Surrogate-model predictions

crystal, space group, case, theory, remark, result
α-quartz silica, -, Cd_Si-H_i pair, estimated HSE06, shallow levels aren't counted, (−/0) thermodynamic transition level above the valence band edge 1.7 eV
2H-tungsten disulfide, "P6_3/mmc, #194", Ge_W-Cl_i pair, ML-predicted HSE06, shallow levels aren't counted, (−/0) thermodynamic transition level above the valence band edge 0.14 eV
cadmium telluride (CdTe), "F-43m, #216", "Cr hopping between interstitial positions, zinc-blende, q = +1", estimated r²SCAN, -, migration barrier 0.49 eV
theta-aluminum oxide, "C2/m, #12", Re_Al-Sn_Al pair, estimated HSE06, shallow levels aren't counted, (−/0) thermodynamic transition level above the valence band edge 5.05 eV
cubic scandia, "Ia-3, #206", Ba_Sc-Va_Sc pair, ML-predicted HSE06, shallow levels aren't counted, (4−/3−) thermodynamic transition level above the valence band edge 2.38 eV
silicon carbide (SiC), "F-43m, #216", "vanadium hopping between interstitial positions, 3C, q = +2", surrogate HSE06, -, migration barrier 2.74 eV
zircon-type hafnium silicate, -, C_Si-Si_Hf pair, estimated HSE06, shallow levels aren't counted, (−/0) thermodynamic transition level above the valence band edge 5.02 eV
InGaAs2, P-4m2, "Pd migration by the interstitial mechanism, ordered zinc-blende, charge +1", ML-estimated r²SCAN, -, migration barrier 0.23 eV
indium(III) oxide (In2O3), "Ia-3, #206", "N hopping between interstitial positions, bixbyite, q = -3", ML-predicted HSE06, -, migration barrier 2.06 eV
2H-molybdenum disulphide, "P6_3/mmc, #194", Ge_Mo-Ge_Mo pair, ML-estimated HSE06, -, association energy (> 0 is attractive) for Fermi energy at mid-gap -0.07 eV
argutite (germania), -, As_Ge-K_i pair, ML-estimated HSE06, -, association energy (> 0 is attractive) for Fermi energy at the conduction band edge 0.82 eV
ordered Hf0.5Zr0.5O2, "Pc, #7", "S_O-Hf_i pair, an ordered alloy", estimated HSE06, shallow levels aren't counted, (4−/3−) thermodynamic transition level above the valence band edge 5.57 eV
zinc-blende gallium phosphide, -, N_P-Ni_i pair, ML-predicted HSE06, -, association energy (> 0 is attractive) for neutral defects 0.29 eV
wurtzite BeO, P63mc, Hf on Be's site next to interstitial N, ML-estimated HSE06, -, association energy (> 0 is attractive) for Hf_Be²⁺ + N_i²⁺ ⇌ (Hf_Be-N_i)⁴⁺ -2.52 eV
zirconium silicate (ZrSiO4), "I4_1/amd, #141", "C hopping between interstitial positions, zircon-type, q = +4", ML-predicted r²SCAN, -, migration barrier 1.92 eV
cubic yttria, -, C_Y-Ti_Y pair, ML-HSE06, -, association energy (> 0 is attractive) for C_Y²⁺ + Ti_Y⁺ ⇌ (C_Y-Ti_Y)³⁺ 0.52 eV
monoclinic zirconium dioxide, "P2_1/c, #14", Mo_Zr-Va_Zr pair, ML-estimated HSE06, -, association energy (> 0 is attractive) for Mo_Zr⁺ + Va_Zr⁴⁻ ⇌ (Mo_Zr-Va_Zr)³⁻ 1.22 eV
ZnS, F-43m, "W migration by the interstitial mechanism, zinc-blende, charge +1", estimated r²SCAN, -, migration barrier 1.04 eV
zinc oxide (ZnO), "P6_3mc, #186", "Au hopping between interstitial positions, wurtzite, q = -1", ML-HSE06, -, migration barrier 0.93 eV
zinc-blende InP, F-43m, B on In's site next to interstitial N, ML-HSE06, -, association energy (> 0 is attractive) for Fermi energy at mid-gap 0.73 eV
yttrium fluoride (YF3), "Pnma, #62", "S hopping between interstitial positions, orthorhombic, q = 0", surrogate HSE06, -, migration barrier 0.67 eV
beta-silicon nitride, "P6_3/m, #176", C_Si-Mg_Si pair, surrogate HSE06, -, association energy (> 0 is attractive) for neutral defects 1.6 eV
hafnia (HfO2), "Pca2_1, #29", "Ru hopping between interstitial positions, polar orthorhombic, q = +3", surrogate HSE06, -, migration barrier 3.31 eV
rock-salt magnesium oxide, -, Sc_Mg-Se_O pair, estimated HSE06, shallow levels aren't counted, (2+/3+) thermodynamic transition level above the valence band edge 0.32 eV